Neural-network predictions for real and hypothetical materials (not first-principles results):

Compound & Symmetry & Functional & Result \\
\hline
RuGa4P4 & P1 & ML-r2SCAN, quasi-harmonic to first order & α$_V$/3 at room temperature (r2SCAN) 7 ppm/K \\
Zn$_2$GeO$_4$ & Pnma, No. 62 & ML-r2SCAN+rVV10, quasi-harmonic to first order & α$_V$/3 at room temperature (r2SCAN) 3 ppm/K \\
ordered Ba$_{0.5}$Ca$_{0.5}$F$_2$ & P4/mmm, No. 123 & ML-r2SCAN, quasi-harmonic to first order & α$_V$/3 at room temperature (r2SCAN) 20 ppm/K \\
BaPdP & P6$_3$/mmc, No. 194 & ML-r2SCAN, quasi-harmonic to first order & α$_V$/3 at room temperature (r2SCAN) 14 ppm/K \\
Ti$_3$CoN & Pm$\bar{3}$m, No. 221 & ML-r2SCAN meta-GGA & direction-averaged coefficient of linear thermal expansion (CLTE) at room temperature 7 ppm/K \\
Ba3SrCa4S8 & Fd-3m & ML-r2SCAN+rVV10 & direction-averaged coefficient of linear thermal expansion (CLTE) at room temperature 13 ppm/K \\
Rh2SbTe & P-6m2 & ML-r2SCAN, quasi-harmonic to first order & α$_V$/3 at room temperature (r2SCAN) 11 ppm/K \\
Ta$_2$NbCu$_4$Au$_6$ & P4/mmm, No. 123 & ML-r2SCAN, quasi-harmonic to first order & α$_V$/3 at room temperature (r2SCAN) 13 ppm/K \\
Nb$_{10}$In$_3$Sn$_3$ & P$\bar{6}$2m, No. 189 & ML-r2SCAN+rVV10, quasi-harmonic to first order & α$_V$/3 at room temperature (r2SCAN) 7 ppm/K \\
PaGaTe$_2$O$_8$ & P4$_1$2$_1$2, No. 92 & ML-r2SCAN+rVV10 & direction-averaged coefficient of linear thermal expansion (CLTE) at room temperature 8 ppm/K \\
Ir$_6$Zn$_5$B$_2$ & P$\bar{6}$2m, No. 189 & ML-r2SCAN meta-GGA & direction-averaged coefficient of linear thermal expansion (CLTE) at room temperature 9 ppm/K \\
orthorhombic CaGe$_2$O$_5$ & - & ML-r2SCAN meta-GGA & direction-averaged coefficient of linear thermal expansion (CLTE) at room temperature 7 ppm/K \\
Lu$_2$RuPd$_3$Si$_4$ & P$\bar{4}$m2, No. 115 & ML-r2SCAN, quasi-harmonic to first order & α$_V$/3 at room temperature (r2SCAN) 9 ppm/K \\
CaNi$_{15}$O$_{16}$ & Cmmm, No. 65 & ML-r2SCAN, quasi-harmonic to first order & α$_V$/3 at room temperature (r2SCAN) 10 ppm/K \\
Cu2Al3Si & P4/mmm & ML-r2SCAN, quasi-harmonic to first order & α$_V$/3 at room temperature (r2SCAN) 16 ppm/K \\
ordered Cs$_{1.5}$Na$_{1.5}$Bi & P$\bar{3}$m1, No. 164 & ML-r2SCAN+rVV10, quasi-harmonic to first order & α$_V$/3 at room temperature (r2SCAN) 35 ppm/K \\